Machine-learning estimates, not calculations

We ran estimated HSE06 on Cl on O's site next to Te on O's site in monoclinic ZrO2 (space group P21/c) and found that its charge-conserving binding energy for Cl_O(-1) + Te_O(0) → Cl_O–Te_O(-1) is 0.89 eV.

We ran surrogate HSE06 on the Ba_Zr substitutional defect and the Zr vacancy side by side in Hf0.5Zr0.5O2 in hafnia's polar orthorhombic form, with Hf and Zr in alternate (001) planes (remark: shallow levels aren't counted) and found that its position of the 0/-1 level above the VBM is 1.55 eV.